Rough figures, taken from calculations and perturbed at random

compound	system	functional	association energy (neutral pair from neutral constituents, energy released on pairing) [eV]
cubic diamond (C)	sulfur–vacancy pair (VC–SC)	approximate DFT-HSE06	11.1